compound; theory; remark; unrelaxed work of separation [J/m²]
crystalline WIrN2 on amorphous Al2O3 with 4.5 O/nm² between them; ML-r2SCAN; a learned potential made the glass; 2.95